# Approximate values from a learned model

Compound; Space group; Case; Method; Result
tribarium tungstate; P2_1/c; -; ML-r2SCAN+U; static k value 29.0
SbAs2S4; P1; at a temperature of 300 K; ML-r2SCAN+rVV10; lattice thermal conductivity without isotope scattering 0.68 W/mK